Surrogate-model predictions

ML-estimated r²SCAN+rVV10 predicts that I4/m Nb5Te4(110) on Pmc21 AlGaN2(100) [wurtzite (11-20)] (remark: this method failed a lab check: work of separation) has a work of separation of 0.89 J/m².
ML-estimated r²SCAN+rVV10 gives the Co2AlSi2(0001)/TiAl3(101) interface a work of separation of 3.07 J/m².
ML-estimated r²SCAN+rVV10 gives the Ce(111)/B-terminated VB2(0001) interface (remark: this method has passed no lab check, and failed one on pairs that react) a work of separation of 4.48 J/m².
ML-estimated r²SCAN+rVV10 gives the Fe4N(111)/SrPd2(111) interface a work of separation of 2.29 J/m².
ML-estimated r²SCAN+rVV10 predicts that the AlB2(10-11)/Zr5Al3C(0001) interface has a work of separation of 3.82 J/m².
ML-estimated r²SCAN+rVV10 gives the LaBi(100)/SrCN2(01-12) interface (remark: this method failed a lab check: work of separation) a work of separation of 0.64 J/m².
ML-estimated r²SCAN+rVV10 predicts that the Pt2Si(112)/SrTl(110) interface has a work of separation of 2.72 J/m².
ML-estimated r²SCAN+rVV10 predicts that the RbH(100)/In2Ge2O7(010) interface has a work of separation of 1.47 J/m².
ML-estimated r²SCAN+rVV10 predicts that the Y3Ge5(011)/HoTl(100) interface has a work of separation of 2.42 J/m².
ML-estimated r²SCAN+rVV10 gives the Ta3Al2C(100)/LiZnN(100) interface (remark: this method failed a lab check: work of separation) a work of separation of 3.04 J/m².
ML-estimated r²SCAN+rVV10 predicts that I41/amd YSi2(001) on R-3m Sr3P2O8(0001) (remark: this method failed a lab check: work of separation) has a work of separation of 0.43 J/m².
ML-estimated r²SCAN+rVV10 predicts that the LaFeO3(110)/Ba3V2O8(0001) interface has a work of separation of 1.06 J/m².